Approximate values from a learned model (not simulated directly)

Crystal, Space group, System, Method, Remark, Result
KNaHfO3, Cmcm, -, ML-r²SCAN, -, estimated electronic band gap 4.35 eV
Cu10Zn, C2/m, -, ML-r²SCAN, -, estimated electronic band gap 0.00 eV
Al4SiO8, C2/m, -, ML-r²SCAN, -, electronic contribution to the dielectric constant from r2SCAN 2.91
Cu2TiO4, I41/a, -, ML-r2SCAN+U, -, estimated electronic band gap 1.29 eV
La3Mg11, Immm, -, ML-r²SCAN, -, free-carrier plasma frequency 2.58 eV
SrCa3Ta4O14, Ima2, -, ML-DD-r2SCANH with spin-orbit coupling, -, estimated electronic band gap 5.39 eV
calcium(111)/yttrium oxyfluoride (0001) stack, -, -, ML-r2SCAN+rVV10, this method failed a lab check, reversible work per unit area to separate the interface into two free surfaces 0.48 J m⁻²
CaBeTe2, Pmn21, -, ML-r2SCAN+rVV10, -, hole effective mass m_p* 0.46 mₑ
cubic titanium nitride (100) deposited on orthorhombic BaAu2P4(001), -, -, ML-r2SCAN+rVV10 with HSE06 band edges, this method failed a lab check, n-SBH 0.43 eV
InxGa1−xSb (x = 0.3125)/InxGa1−xAs (x = 0.625) interface on a (001) InP substrate, -, -, ML-HSE06 + SOC, this method failed a lab check, E_c(In0.625Ga0.375As) - E_c(In0.3125Ga0.6875Sb) -0.75 eV
Ga7Sn8MoF40, P-1, H in an interstitial position (H_i), ML-HSE06, further charges may be stable, trap level E_t − E_v (0/−) 2.45 eV
Ho6MoSeS10, I-4m2, -, ML-r²SCAN, -, E_form -2.10 eV atom⁻¹
a-HfO2 with a largely disordered ReZr overlayer, -, -, ML-r²SCAN, a learned potential made the glass; this method failed a lab check, "effective gate work function φ_m,eff 3.62 eV"
vanadyl molybdate, P-1, -, "ML-HSE06, on the structure from r2SCAN+U", -, electronic dielectric constant 5.51
Y5Bi3O12, Im-3m, 300 K, ML-r²SCAN, -, lattice thermal conductivity without isotope scattering 2.04 W m⁻¹ K⁻¹
LaInSe2, Cm, -, ML-r2SCAN and r2SCAN+rVV10, -, low-frequency dielectric constant 26.7
cobalt(0001)/Mg-terminated potassium magnesium fluoride (001) stack, -, -, ML-r2SCAN+rVV10 with HSE06 band edges, -, n-SBH 4.77 eV
Sr2ScFeSb2Pb2O12, P-1, -, ML-HSE06, -, electronic dielectric constant 4.71
Ti4W6O25(010) surface, Cmcm, -, ML-r2SCAN+U, -, surface energy γ 0.58 J m⁻²
C12H15N3O4, P1, -, ML-HSE06, -, estimated electronic band gap 3.70 eV
Cs2ZnSiO4, Cmc21, -, ML-HSE06, -, electronic dielectric constant 2.80
In, I4/mmm, dilute Sn solute, ML-r²SCAN, -, ΔH_sol (elemental solute reference) 0.41 eV
P63/mmc TaS2(0001) on P-3m1 CaMg2Bi2(0001), -, -, ML-r2SCAN+rVV10 with HSE06 band edges, this method failed a lab check, n-SBH 1.12 eV
vanadium(110)/ML h-BN, -, -, ML-r2SCAN+rVV10, -, unrelaxed work of adhesion 1.57 J m⁻²